Machine-learning estimates, not calculations

When F-43m GaAs(110) on R-3m KErS2(10-14) is calculated with estimated r2SCAN+rVV10, the work of separation per unit area is 0.52 J/m².

When a V2GaC(0001)/aluminum(111) junction is calculated with estimated r2SCAN+rVV10, the work of separation per unit area is 5.06 J/m².

We ran estimated r2SCAN+rVV10 on a scandium trialuminide (100)/zirconium disilicide (010) junction and found that its work of separation per unit area is 2.92 J/m².

We ran estimated r2SCAN+rVV10 on a ditungsten carbide (010)/PtSn(10-10) junction and found that its work of separation per unit area is 2.62 J/m².